Crystal; Symmetry; Method; Elastic modulus c66 [GPa]
Y3Al2; C2/m; ML-r2SCAN; 49.3
Tl2Zn3Se4; P-4m2; ML-r2SCAN; 14.5
tetragonal As2Mg4Te; I-42d, No. 122; ML-r²SCAN+rVV10; 25.0
tetragonal FeGa2Li3PtTa6; P4/mmm, No. 123; ML-r2SCAN; 69.4
monoclinic AcCaCrMoO6; Pc, No. 7; ML-r²SCAN+U; 92.1
orthorhombic Cr2LaNi; Amm2, No. 38; ML-r2SCAN; 34.1
tetragonal Ir4La2SnTi3; P-4m2, No. 115; ML-r2SCAN; 50.3
tetragonal CaIn2Te4; I422, No. 97; ML-r²SCAN+rVV10; 13.1